Q: What does ML-r²SCAN+rVV10 give for ClCuGe12H8N2 in P1?
A: The conduction-band effective mass is 0.46 m₀.

Task: estimate the ML-r²SCAN result for AgBOSe in P-1.
Answer: conduction-band effective mass 0.49 m₀

Task: estimate the ML-r²SCAN+rVV10 result for CuKPaSe3 in Cmcm.
Answer: conduction-band effective mass 6.8 m₀

Q: What does ML-r²SCAN give for Cu2O3Zr in P2_1/c?
A: The conduction-band effective mass is 0.84 m₀.

Task: estimate the ML-r²SCAN result for F2O3SeZn2 in Pnma.
Answer: conduction-band effective mass 2.38 m₀

Q: What does ML-r²SCAN+rVV10 give for Ac9Lu6Ga5O30 in Cmc21?
A: The conduction-band effective mass is 0.44 m₀.

Task: estimate the ML-r²SCAN+U result for Ca3MoO9Pb2 in C2/m.
Answer: conduction-band effective mass 1.03 m₀

Task: estimate the ML-r²SCAN+rVV10 result for Br2NpS2 in C2/m.
Answer: conduction-band effective mass 17.8 m₀